{"compound": "Si2Se3", "space_group": "Cm", "method": "ML-r²SCAN+rVV10", "G-modulus [GPa]": 8.3}